rhombohedral Al7NdSr6O18 [R-3]; ML-HSE06 (remark: 4f levels left out); predicted band gap: 5.34 eV